Estimates, from a fitted model

Columns: ML-estimated Debye θ [kelvin]; ML-estimated coefficient of thermal conductivity [W/(m K)]; ML-estimated polycrystalline shear modulus [GPa]
Fm-3m NbAl0.4Te0.6Ni2: 235 10 44.6
I4/mcm Ta2Ge: 348 14 108
Na(ScSe)$_{2}$: 302 6.8 30.3
TiGeFe$_{2}$: 569 20 128
CaAs$_{4}$: 245 1.6 22.5
BaGe$_{12}$Pd$_{4}$: 240 10 24.3
Ce$_{2}$Ru$_{5}$B$_{2}$: 274 7.9 61
ReCu$_{2}$: 364 41 88
Rb$_{2}$TeS$_{4}$: 171 0.76 9.0
Ho$_{3}$Ir: 167 2.1 21.5
Ca$_{2}$SeO: 352 6.2 36.9
GdNiPO: 313 6.4 52
TiMnTe$_{4}$: 180 1.9 18.0
CaCe$_{2}$Cu$_{2}$: 167 10 12.5
CeNi$_{1.712}$As$_{1.7}$P$_{0.3}$: 316 4.7 56
Pnma Lu0.53Sc0.47MnSi: 387 3.8 69